These calculated values have been blurred a little, so none is exact

monoclinic HfO2, Zr occupying one Hf site immediately neighbouring Ba substituting for Hf / approximate HSE06 / pair binding energy (Ba_Hf(-2) + Zr_Hf(0) → Ba_Hf–Zr_Hf(-2)) -0.03 eV
3C-SiC (space group F-43m), N_C-O_C pair / approximate HSE06 / transition level above valence band (+3/+2) 1.89 eV
alpha-GaN, Be substituting for Ga next to a Be interstitial / approximate HSE06 / complex binding energy, Be_Ga(-1) + Be_i(+2) → Be_Ga–Be_i(+1) 2.02 eV